These calculated values have been blurred a little, so none is exact

monoclinic HfO2, lutetium at a hafnium site beside an aluminum atom occupying a hafnium site; approximate HSE06 (remark: the host may rearrange around Al_Hf–Lu_Hf(+1); a lower state of Al_Hf–Lu_Hf(+1) may be missing; the host may rearrange around Al_Hf–Lu_Hf(0)); +1/0 thermodynamic level (from VBM) 0.93 eV
monoclinic ZrO2 (P21/c), Nb on Zr's site; approximate HSE06; ε(0/-1) referenced to the valence band edge 4.44 eV
Hf0.5Zr0.5O2 in hafnia's polar orthorhombic form, with Hf and Zr in alternate (001) planes, single W atom replacing Hf as a nearest neighbour of F occupying one O site; approximate HSE06 (remark: some electrons of F_O–W_Hf(-2) may be the host's own); transition level above valence band (-1/-2) 5.49 eV